Machine-learning estimates, not calculations

[ML-predicted r2SCAN+rVV10] film of HgIn(11-20) on Ni(111): work of separation = 2.45 J/m²
[ML-predicted r2SCAN+rVV10] P42/n Zr3Ge(100) on I-42d CaGeN2(001) (remark: this method failed a lab check: work of separation): work of separation = 3.48 J/m²
[ML-predicted r2SCAN+rVV10] Pm-3m ScPt3(111) on Pnna BiNbO4(010) (remark: this method failed a lab check: work of separation): work of separation = 1.56 J/m²
[ML-predicted r2SCAN+rVV10] Nb(110) on Ta2O5(100) (B-type pentoxide structure) (remark: this method failed a lab check: a work of adhesion's change between two substrates): work of separation = 2.15 J/m²
[ML-predicted r2SCAN+rVV10] film of NbTe₄(100) on YPtSb(110) (remark: this method failed a lab check: work of separation): work of separation = 1.04 J/m²
[ML-predicted r2SCAN+rVV10] film of TiAl(101) on HoAs(100): work of separation = 1.79 J/m²
[ML-predicted r2SCAN+rVV10] Pnma NiGe(001) on Pmn21 Cu2HgSiSe4(010) (remark: this method failed a lab check: work of separation): work of separation = 0.78 J/m²
[ML-predicted r2SCAN+rVV10] film of Ta(110) on AgInS₂(101) (remark: this method failed a lab check: work of separation): work of separation = 3.09 J/m²
[ML-predicted r2SCAN+rVV10] film of Ti(0001) on PtCoO₂(11-20): work of separation = 5.16 J/m²
[ML-predicted r2SCAN+rVV10] film of ZrW₂(110) on HoHg(110): work of separation = 3.42 J/m²
[ML-predicted r2SCAN+rVV10] film of BaSe(100) on AlF₃(10-14): work of separation = 0.47 J/m²
[ML-predicted r2SCAN+rVV10] P63/mmc MoSe2(0001) on Fm-3m Ba2MgWO6(111): work of separation = 0.44 J/m²
[ML-predicted r2SCAN+rVV10] P-4m2 CdZnTe2(100) [zincblende (110)] on Fm-3m Li2Te(110): work of separation = 0.76 J/m²
[ML-predicted r2SCAN+rVV10] film of MoP(10-10) on AgBr(100) (remark: this method failed a lab check: work of separation): work of separation = 0.86 J/m²
[ML-predicted r2SCAN+rVV10] film of SrPd₅(11-21) on hexagonal Co(10-11): work of separation = 2.89 J/m²
[ML-predicted r2SCAN+rVV10] film of BeS(110) on KI(100): work of separation = 0.29 J/m²
[ML-predicted r2SCAN+rVV10] film of ZrN(100) on MgSiN₂(100) (remark: this method failed a lab check: work of separation): work of separation = 1.83 J/m²
[ML-predicted r2SCAN+rVV10] RuAl(110) on V-ended SrVO3(001) (cubic perovskite structure) (remark: this method has passed no lab check, and failed one on pairs that react): work of separation = 1.92 J/m²
[ML-predicted r2SCAN+rVV10] film of Os(0001) on MgAu(110): work of separation = 3.08 J/m²
[ML-predicted r2SCAN+rVV10] Ta(110) on top of ZrSi(210) (remark: this method has passed no lab check, and failed one on pairs that react): work of separation = 3.74 J/m²
[ML-predicted r2SCAN+rVV10] Ir(111) on top of RhSi(110) (remark: this method has passed no lab check, and failed one on pairs that react): work of separation = 3.89 J/m²
[ML-predicted r2SCAN+rVV10] film of Ni₃Se₂(01-12) on Ni₂Si(101): work of separation = 1.92 J/m²
[ML-predicted r2SCAN+rVV10] film of FeAl₆(111) on trigonal SiO₂(10-11) (remark: this method failed a lab check: work of separation): work of separation = 2.09 J/m²
[ML-predicted r2SCAN+rVV10] Pt(111) on NiGe(210) (MnP structure) (remark: this method has passed no lab check, and failed one on pairs that react): work of separation = 3.38 J/m²